Properties predicted by machine learning for possibly hypothetical materials (not calculations):

With ML-r2SCAN+rVV10, we obtain for a (010)-oriented SrAu2SnS4 surface [C222_1, no. 20] (from the bulk band edges) an ionization potential of 4.3 eV.
Calculations on a (11-20)-oriented SrPtTeO6 surface [P312, no. 149] (from the bulk band edges) with ML-HSE06 yield an ionization potential of 7.8 eV.
Calculations on the (0001) surface of YCdAsSe [P-3] (from the bulk band edges) with ML-HSE06 yield an ionization potential of 5.7 eV.
With ML-HSE06, we obtain for a (100)-oriented Cu(SHfN)2 surface [P-1, no. 2] (from the bulk band edges) an ionization potential of 6.2 eV.
Calculations on a (100)-oriented NH4K5Zn4Sn5Se17 surface [I-4m2, no. 119] (from the bulk band edges) with ML-r2SCAN+rVV10 yield an ionization potential of 5.2 eV.
With ML-r2SCAN+rVV10, we obtain for a (100)-oriented defect chalcopyrite ZnIn2Te4 surface (from the bulk band edges) an ionization potential of 5.8 eV.
Calculations on a (110)-oriented Ca2SnPtO6 surface [C2/m, no. 12] (from the bulk band edges) with ML-r²SCAN yield an ionization potential of 4.5 eV.
Calculations on a (22-1)-oriented BaAg2GeSe2Te2 surface [C2, no. 5] (from the bulk band edges) with ML-HSE06 yield an ionization potential of 4.8 eV.